Surrogate-model predictions

[ML-predicted r²SCAN+rVV10] hexagonal MoC(10-10)/cubic GaN(100) junction (remark: this method failed a lab check: work of separation): ideal work of separation (W_sep) = 4.26 J/m2
[ML-predicted r²SCAN+rVV10] rhombohedral PdCoO2(01-12)/rhombohedral RbHoSe2(0001) junction (remark: this method failed a lab check: work of separation): ideal work of separation (W_sep) = 0.37 J/m2
[ML-predicted r²SCAN+rVV10] trigonal La2O2S(01-11)/cubic Mg2Sn(110) junction: ideal work of separation (W_sep) = 0.78 J/m2
[ML-predicted r²SCAN+rVV10] fcc Pt(111)/tetragonal CuGaSe2(101) junction (remark: this method failed a lab check: work of separation): ideal work of separation (W_sep) = 1.68 J/m2
[ML-predicted r²SCAN+rVV10] cubic Pd3Sn(110)/cubic CdS(100) junction (remark: this method failed a lab check: work of separation): ideal work of separation (W_sep) = 1.62 J/m2
[ML-predicted r²SCAN+rVV10] trigonal ZrTe2(0001)/hexagonal NiSb(10-10) junction: ideal work of separation (W_sep) = 0.37 J/m2
[ML-predicted r²SCAN+rVV10] tetragonal PaAs2(001)/trigonal Nd2O2Se(0001) junction (remark: this method failed a lab check: work of separation): ideal work of separation (W_sep) = 1.02 J/m2
[ML-predicted r²SCAN+rVV10] hexagonal Cd(10-11)/hexagonal WB2(0001) junction: ideal work of separation (W_sep) = 3.03 J/m2
[ML-predicted r²SCAN+rVV10] orthorhombic Cr3C2(001)/hcp Lu(10-10) junction: ideal work of separation (W_sep) = 4.14 J/m2
[ML-predicted r²SCAN+rVV10] monoclinic MoO2(100)/fcc Ag(110) junction: ideal work of separation (W_sep) = 1.01 J/m2
[ML-predicted r²SCAN+rVV10] tetragonal LaOBr(001)/orthorhombic Sb2Se3(100) junction: ideal work of separation (W_sep) = 0.16 J/m2
[ML-predicted r²SCAN+rVV10] cementite-type Cr3C(001)/bcc W(100) junction: ideal work of separation (W_sep) = 6.02 J/m2